# Estimates from a network trained on simulations for known or invented materials (not simulated directly)

crystal & symmetry & system & method & remark & result \\
\hline
Ir3Al on amorphous HfO2 with 2 O/nm² between them & - & - & ML-r²SCAN & a learned potential made the glass & unrelaxed work of separation 2.81 J/m² \\
Ca2Sb2O7 & No. 74 & H(i) defect & ML-HSE06 & further charges may be stable & transition level above valence band (+1/0) 3.70 eV \\
a-GaGeSbSe (atomic ratio Ga:Ge:Sb:Se = 10:10:37:43) & - & - & an ML model of a learned potential & - & density 5.30 g/cm³ \\
P2_1/m TaSe3(10-1)/P-3m1 HfSe2(0001) interface & - & - & ML-r2SCAN+rVV10 with HSE06 band edges & this method failed a lab check & electron barrier 0.39 eV \\
Sr2TmBiTe7 (strontium thulium bismuth telluride) & No. 205 & at 300 kelvin & ML-r2SCAN+rVV10 & - & isotopically pure lattice thermal conductivity 0.42 W/(m K) \\
GaGe3As4 & No. 212 & - & ML-r²SCAN & - & static permittivity 12.8 \\
Cs2HfO2(O2) & No. 63 & - & ML-r²SCAN & - & energy of formation -2.34 eV/atom \\
CaZrO3 (calcium zirconium oxide) & No. 62 & F(O) defect & ML-r2SCAN with HSE06 band edges & further charges may be stable & transition level above valence band (+1/0) 5.53 eV \\
monolayer SnO on Rh(111) & - & - & ML-r2SCAN+rVV10 with HSE06 band edges & this method failed a lab check & electron barrier 1.81 eV \\
crystalline Pt3NbN4 on amorphous ZrO2 & - & - & ML-r²SCAN & a learned potential made the glass & unrelaxed work of separation 2.05 J/m² \\
Y2MnO4 (yttrium manganese oxide) & No. 138 & (1 0 2)-oriented surface & ML-r2SCAN+U & - & surface energy 1.11 J/m2 \\
YAlxIn1−xO3 (x = 0.25)/KxAg1−xNbO3 (x = 0.5) (substrate: GdScO3(001)) & - & - & an ML model of a dielectric-dependent hybrid + SOC & this method failed a lab check & hole barrier from the first layer into the second -0.33 eV \\
amorphous Sb58Y27Ge15 oxide & - & - & ML-r²SCAN & a learned potential made the glass & static dielectric constant 14.6 \\
Hf6CuC4 (hafnium copper carbide) & No. 63 & - & ML-PBEsol & - & bulk modulus 200 GPa \\
In5PdF8 (indium palladium fluoride) & No. 45 & - & ML-r²SCAN & - & predicted band gap 0.22 eV \\
I-42d CuInS2(110) on P63/mmc WSe2(0001) & - & - & ML-r2SCAN+rVV10 with HSE06 band edges & - & valence offset (film less substrate) -0.50 eV \\
Zn2Fe18Ge3Ir & No. 164 & - & ML-r²SCAN & - & predicted band gap 0.00 eV \\
crystalline Nb3AlN4 on amorphous SiO2 & - & - & ML-r²SCAN & a learned potential made the glass; this method failed a lab check & effective work function 4.14 eV \\
TmCoC & P42/mmc & - & ML-r²SCAN & - & plasma frequency 1.19 eV \\
amorphous Te18Se79S3 & - & - & ML-r2SCAN+rVV10 & a learned potential made the glass & density 4.51 g/cm³ \\
(0 0 1)-oriented Ac3Nb5In2Si4B6 surface & No. 25 & - & ML-r2SCAN+rVV10 & - & surface energy 0.63 J/m2 \\
CuAuCrO5 (copper gold chromium oxide) & No. 139 & - & ML-r2SCAN+U+rVV10 & - & shear modulus 24.7 GPa \\
TlBeAsO4 & Pna21 & (100) surface & ML-r²SCAN & - & surface energy 0.39 J/m2 \\
intermetallic Hf4Mg & No. 139 & - & ML-r²SCAN & - & plasma frequency 3.42 eV \\